TlGaCa2Cl6 (thallium gallium calcium chloride) (R3, no. 146) by ML-r2SCAN+rVV10 => predicted min. direct gap (incl. SOC) 4.16 eV
LiYbSb (lithium ytterbium antimonide) (Pnma, no. 62) by ML-r2SCAN meta-GGA => electronic density of states at the Fermi level N(EF) 0.317 per eV per atom
InAs1−xPx (x = 0.8125)/MgS1−xTex (x = 0.375) heterojunction on a (001) In0.625Al0.375P substrate by ML-HSE06 + SOC => predicted bandgap of MgS0.625Te0.375 2.47 eV
BiTiGe (bismuth titanium germanide) (P4/nmm, no. 129) by ML-r2SCAN meta-GGA => dip reflectance 51.2 %